# Approximate values from a learned model (not first-principles results)

Within ML-r2SCAN+rVV10, monoclinic Na2HfMgTe4 (P2/m) is found to have an effective mass of electrons of 0.44 mₑ.

a-GeAsSbSeS (atomic ratio Ge:As:Sb:Se:S = 26:27:10:9:28) was studied in ML-HSE06 (remark: a learned potential made the glass), where its estimated band gap Eg excluding band-tail states equals 1.81 eV.

a-Ga27.3P9.1O63.6 was studied in ML-r2SCAN+rVV10 (remark: a learned potential made the glass), where its formation energy per atom equals -2.15 eV atom⁻¹.

Within ML-r2SCAN, a (0 0 1) slab of monoclinic Nd2MgRuO6 (P21/c) is found to have a specific surface energy of 1.59 J m-2.

Within ML-r2SCAN+rVV10, non-crystalline Zr0.71Si0.29O1.505N0.33 (remark: a learned potential made the glass) is found to have a dens. of 4.71 g/cm³.

The Ca–Sc antisite pair in rhombohedral CaSc2Ni9 (R-3m) (charge: 0) was studied in ML-r2SCAN, where its total energy change on exchanging the positions of two nearby atoms equals 0.27 eV.

Pb_i in trigonal Pb3Sc4O12 (P-3m1) (in the growth that favours it most) was studied in ML-r2SCAN with HSE06 band edges (remark: further charges may be stable), where its E_form (EF at midgap) equals 2.53 eV.

Within ML-r2SCAN+rVV10, a (1 0 0) slab of monoclinic FrTiTe2 (C2/c) is found to have a valence band maximum below the vacuum level of 3.44 eV.

Ti3Si5O16 (P-421m) was studied in ML-r2SCAN, where its enthalpy of formation equals -3.08 eV atom⁻¹.

C_O in rhombohedral LiNbO3 (R-3) was studied in ML-r2SCAN with HSE06 band edges (remark: further charges may be stable), where its (0/+) CTL above the VBM equals 3.38 eV.

Within ML-r2SCAN with HSE06's shift, a-Si21.1Y18.7O39.7N20.4 (remark: a learned potential made the glass; this method failed a lab check) is found to have an estimated Tauc band gap of 4.57 eV.

Within ML-r2SCAN, a (0 1 1) slab of orthorhombic K2FeS2 (Immm) is found to have a valence band maximum below the vacuum level of 2.60 eV.